Estimates, from a fitted model

For each compound: ML-estimated fundamental band gap [electron volts]; ML-estimated Debye characteristic temperature [K]; ML-estimated formation enthalpy [eV/atom]
LiBe<sub>4</sub>P<sub>3</sub>: 1.68, 691, -0.53
In1.3Ga0.7Te2S: 1.43, 187, -0.56
Cu3NbS3.92Se0.08 (P-43m): 2.55, 290, -0.71
Zr<sub>0.98</sub>Cu<sub>0.02</sub>S<sub>2</sub>: 1.80, 277, -1.76
Cs2SnClBr5: 3.20, 116, -1.55
CaEu<sub>2</sub>NiO<sub>5</sub>: 2.41, 389, -2.90
Mo<sub>0.89</sub>W<sub>0.11</sub>Te<sub>2</sub>: 0.84, 198, -0.29
AgYb0.9Y0.1O2: 3.51, 281, -2.40
KInSn<sub>2</sub>Se<sub>1.5</sub>S<sub>4.5</sub>: 2.12, 190, -0.75
Ba<sub>4</sub>Mg<sub>3</sub>SiMo<sub>2</sub>O<sub>15</sub>: 2.97, 408, -2.95
LiSc<sub>2</sub>CuSe<sub>4</sub> (I-42d): 1.45, 263, -1.51
Ag2HgGeSe3.7S0.3: 1.20, 161, -0.24
RbMn<sub>3</sub>BiSe<sub>5</sub>: 1.03, 187, -0.78
LiPrS<sub>2</sub>: 2.87, 314, -2.06
Ca<sub>0.87</sub>Fe<sub>0.13</sub>O: 3.36, 586, -3.01
Na3Mg2Ga3Te8: 1.62, 168, -0.78
SrNbS<sub>2</sub>N: 1.27, 328, -1.54
Nd3AlCoS7: 1.58, 290, -1.87
GaAs0.55P0.45: 1.96, 379, -0.46
BaSnN<sub>2</sub> (Cmce): 1.75, 308, -0.52
Rb3Sb2Br3.8I5.2: 2.10, 123, -1.05
Sr<sub>2</sub>InWO<sub>6</sub>: 2.07, 405, -2.65
Ti<sub>3</sub>Cd<sub>9</sub>Ge<sub>2</sub>S<sub>19</sub>: 1.92, 250, -0.87
Mn<sub>2</sub>OSeO<sub>3</sub>: 3.81, 363, -1.62